Compound & Space group & Case & Functional & Remark & Result \\
\hline
O$_3$Y$_2$ & P-3m1, trigonal & O diffusion via vacancies, ion charge: -2, path: the easiest & ML-r²SCAN on a learned potential's paths & - & migration barrier 0.5 eV \\
Ca2MgAu4Ga3 & P-4m2 & - & ML-r2SCAN meta-GGA & - & predicted band gap 0.0 eV \\
CoGaO$_3$ & Pnma, orthorhombic & Ga monovacancy (VGa), in the growth that favours it most & ML-r²SCAN with HSE06 band edges & further charges may be stable & formation energy with Fermi level in mid gap 3.6 eV \\
Nb$_2$O$_6$Sn & R3m, rhombohedral & - & ML-r2SCAN meta-GGA & - & hole mass 4 m_e \\
As$_2$AuCaHgNa & P2$_1$/m, monoclinic & - & ML-r2SCAN meta-GGA & - & shear modulus 22 GPa \\
Ga$_{10}$Se$_{16}$Sr & R3m, rhombohedral & - & ML-r2SCAN meta-GGA & - & predicted band gap 0.9 eV \\
Yb/4H-SiC(0001) interface & - & - & ML-r2SCAN meta-GGA & - & interface energy 1.1 J/m² \\
Ga$_8$O$_{14}$Si & Cm, monoclinic & - & ML-r2SCAN meta-GGA & - & shear modulus 68 GPa \\
Cd$_2$CrMnO$_6$ & P-1, triclinic & Cr–Mn antisite pair, charge: 0 & ML-r²SCAN+U & - & energy to exchange two nearby atoms 0.0 eV \\
amorphous Ga$_{0.45}$Y$_{0.3}$Hf$_{0.25}$O$_{1.63}$ & - & - & ML-r²SCAN with HSE06's shift & a learned potential made the glass; this method failed a lab check & predicted Tauc gap 4.8 eV \\
RhTa (001) surface & Pmma, orthorhombic & - & ML-RPBE & - & adsorption energy of H by RPBE -0.5 eV \\
As$_2$BaO$_6$ & C2/c, monoclinic & Si-on-As substitution (SiAs), in the growth that favours it most & ML-r²SCAN with HSE06 band edges & further charges may be stable & formation energy with Fermi level in mid gap 1.0 eV \\
AgNbO$_3$/LaIn$_{0.5}$Al$_{0.5}$O$_3$ interface, coherently strained to (001)-oriented GdScO$_3$ & - & - & an ML model of a dielectric-dependent hybrid + SOC & this method failed a lab check & hole barrier from the first layer into the second 1.0 eV \\
GaMoTe$_2$ & Cmmm, orthorhombic & - & ML-r²SCAN+rVV10 & - & formation energy -0.1 eV/atom \\
In$_2$La$_3$Tl$_3$ (11-21) surface & P-62m, hexagonal & - & ML-r²SCAN+rVV10 & - & surface energy 1.0 J/m2 \\
CCl$_{12}$Sc$_7$ (3-1-21) surface & R3, rhombohedral & - & ML-r²SCAN+rVV10 & - & work function 3.7 eV \\